Estimated by a model fitted to DFT

Task: estimate the ML-estimated HSE06 result for a nearest-neighbor Cl_i–F_i pair in α-quartz GeO2.
Answer: pair binding energy (Cl_i^{+} + F_i^{-} ⇌ (Cl_i-F_i)^{0}, positive means attraction) 1.85 eV

Q: What does ML-HSE06 give for a nearest-neighbor Ba_Si–Cu_i pair in quartz (SiO2) (P3221, No. 154)?
A: The pair binding energy (EF at midgap, positive means attraction) is 3 eV.

Task: estimate the ML-predicted HSE06 result for Be on Ga's site next to Hf on Ga's site in wurtzite GaN (P63mc).
Answer: pair binding energy (Be_Ga^{-} + Hf_Ga^{+} ⇌ (Be_Ga-Hf_Ga)^{0}, positive means attraction) 0.59 eV

Q: What does estimated HSE06 give for a nearest-neighbor Sc_Al–Y_Al pair in wurtzite AlN (P63mc, No. 186)?
A: The pair binding energy (neutral pair from neutral constituents, positive means attraction) is -0.06 eV.

Q: What does ML-estimated HSE06 give for a nearest-neighbor Ti_Hf–Cr_i pair in baddeleyite-type HfO2?
A: The pair binding energy (Ti_Hf^{-} + Cr_i^{-} ⇌ (Ti_Hf-Cr_i)^{2-}, positive means attraction) is 0.32 eV.

Q: What does ML-HSE06 give for a nearest-neighbor As_Ti–Mg_Ti pair in anatase (TiO2)?
A: The pair binding energy (neutral pair from neutral constituents, positive means attraction) is 2.55 eV.

Task: estimate the ML-estimated HSE06 result for a nearest-neighbor Cl_i–N_i pair in diamond (C).
Answer: pair binding energy (EF at the VBM, positive means attraction) 1.42 eV

Q: What does ML-estimated HSE06 give for a nearest-neighbor C_La–Ga_La pair in A-La2O3?
A: The pair binding energy (C_La^{3+} + Ga_La^{+} ⇌ (C_La-Ga_La)^{4+}, positive means attraction) is 0.62 eV.

Q: What does estimated HSE06 give for a nearest-neighbor La_Al–Sc_Al pair in α-Al2O3 (R-3c, No. 167)?
A: The pair binding energy (La_Al^{0} + Sc_Al^{2-} ⇌ (La_Al-Sc_Al)^{2-}, positive means attraction) is 0.73 eV.

Q: What does ML-predicted HSE06 give for a nearest-neighbor Ag_Si–Li_Si pair in beta-Si3N4 (P63/m, No. 176)?
A: The pair binding energy (EF at the CBM, positive means attraction) is -2.79 eV.

Task: estimate the ML-predicted HSE06 result for Se on Si's site next to interstitial Cu in diamond cubic Si (Fd-3m).
Answer: pair binding energy (EF at midgap, positive means attraction) 0.31 eV

Task: estimate the surrogate HSE06 result for a nearest-neighbor Ag_Zn–Ta_Ga pair in InGaZnO4 (P2/m, No. 10) (atomically ordered alloy).
Answer: pair binding energy (EF at the VBM, positive means attraction) -0.11 eV

Q: What does ML-estimated HSE06 give for Ge on Si's site next to Sn on C's site in 4H-SiC (P63mc)?
A: The pair binding energy (Ge_Si^{0} + Sn_C^{0} ⇌ (Ge_Si-Sn_C)^{0}, positive means attraction) is -0.18 eV.

Q: What does ML-HSE06 give for a nearest-neighbor Be_Ga–V_P pair in cubic GaP?
A: The pair binding energy (Be_Ga^{-} + V_P^{-} ⇌ (Be_Ga-V_P)^{2-}, positive means attraction) is -0.27 eV.

Task: estimate the ML-HSE06 result for a nearest-neighbor Cu_i–O_i pair in zinc-blende SiGe (atomically ordered alloy).
Answer: pair binding energy (Cu_i^{+} + O_i^{0} ⇌ (Cu_i-O_i)^{+}, positive means attraction) 0.33 eV

Task: estimate the estimated HSE06 result for a nearest-neighbor Hf_B–Ni_i pair in hexagonal BN.
Answer: pair binding energy (EF at the CBM, positive means attraction) 1.86 eV

Q: What does ML-estimated HSE06 give for a nearest-neighbor Be_Zn–F_i pair in zincite (ZnO)?
A: The pair binding energy (Be_Zn^{0} + F_i^{-} ⇌ (Be_Zn-F_i)^{-}, positive means attraction) is 0.14 eV.

Task: estimate the ML-estimated HSE06 result for As on Hf's site next to Y on Zr's site in HfZrO4 (Pc) (an ordered alloy).
Answer: pair binding energy (As_Hf^{+} + Y_Zr^{-} ⇌ (As_Hf-Y_Zr)^{0}, positive means attraction) 0.43 eV

Q: What does ML-estimated HSE06 give for Hf on Al's site next to Mn on La's site in rhombohedral LaAlO3 (R-3c)?
A: The pair binding energy (EF at the CBM, positive means attraction) is 0.73 eV.

Task: estimate the ML-estimated HSE06 result for Al on In's site next to As on In's site in bixbyite In2O3 (Ia-3).
Answer: pair binding energy (neutral pair from neutral constituents, positive means attraction) 0.13 eV

Task: estimate the estimated HSE06 result for a nearest-neighbor Nb_Mo–C_i pair in 2H-MoS2.
Answer: pair binding energy (Nb_Mo^{-} + C_i^{2+} ⇌ (Nb_Mo-C_i)^{+}, positive means attraction) 1.2 eV

Task: estimate the surrogate HSE06 result for a nearest-neighbor Li_Ga–V_Ga pair in β-Ga2O3 (C2/m, No. 12).
Answer: pair binding energy (Li_Ga^{-} + V_Ga^{+} ⇌ (Li_Ga-V_Ga)^{0}, positive means attraction) 1.21 eV

Q: What does surrogate HSE06 give for a nearest-neighbor Ca_Ga–N_As pair in cubic GaAs?
A: The pair binding energy (EF at midgap, positive means attraction) is 0.89 eV.